Approximate values from a learned model for known or invented materials (not simulated directly)

## Sr2Ni(SeO3)3 (1-10) surface (space group P-1, no. 2), from the bulk band edges
ML-r²SCAN+U results
ionization energy: 6.22 eV

## Cs3Ca2CdF9 (space group P-3m1), (10-12) surface, from the bulk band edges
ML-HSE06 results
ionization energy: 8.89 eV

## Y4N2S3 (100) surface (space group Pnnm, no. 58), from the bulk band edges
ML-HSE06 results
ionization energy: 5.25 eV

## Sc8V7WO32 (211) surface (space group P1, no. 1), from the bulk band edges
ML-HSE06 results
ionization energy: 6.59 eV